# Predictions of a model fitted to DFT for materials that may not exist

When Bi on Te's site in Ag2BeSnTe4 in P21/c is calculated with ML-r2SCAN+rVV10 with HSE06 band edges (remark: further charges may be stable), the ε(0/1−) − Ev is 0.3 eV.
We ran ML-r2SCAN on Sn2O3F2 in P-1 and found that its electron effective mass m* is 0.3 m_0.
We ran ML-r2SCAN+rVV10 on Pm-3m TiRe(111) on I-42d CuInS2(101) (remark: this method failed a lab check) and found that its work of separation W_sep is 3.1 J/m2.
When La3Al5O12 garnet is calculated with ML-r2SCAN+U (remark: without LO-TO splitting), the top zone-centre optical mode is 813 cm⁻¹.
We ran ML-r2SCAN and r2SCAN+rVV10 on Ra2NpS6 in P42/nmc and found that its static εr is 13.
When CsLuTe2 in R-3m is calculated with ML-r2SCAN+rVV10, the estimated energy band gap is 1.5 eV.
When a neutral Al monovacancy in AlTi5N4 in P63/mmc (Al-rich conditions) is calculated with ML-r2SCAN, the energy of formation is 2.9 eV.
We ran ML-r2SCAN+U on TiGeVO6 in P42nm and found that its bulk modulus is 250 GPa.
We ran ML-r2SCAN on YCu2ScSe4 in P-3m1 (remark: without LO-TO splitting) and found that its top zone-centre optical mode is 271 cm⁻¹.
When amorphous Si-Sr-Ta-Ti-O (cation ratio Si:Sr:Ta:Ti = 71:17:7:5) is calculated with ML-r2SCAN (remark: a learned potential made the glass), the formation energy per atom is -3.0 eV atom⁻¹.
When the interface between Al3Sc (111) and MgF2 (101) (rutile structure) is calculated with ML-r2SCAN+rVV10 with HSE06 band edges, the n-SBH is 2.7 eV.
When the Ge (111)/YNi3 interface is calculated with ML-r2SCAN, the interface energy is -0.4 J/m2.